| Formula | Method | Remark | Work of separation [J m-2] |
|---|---|---|---|
| bilayer MnO<sub>2</sub> | ML-r²SCAN+rVV10 | this method failed a lab check | 0.371 |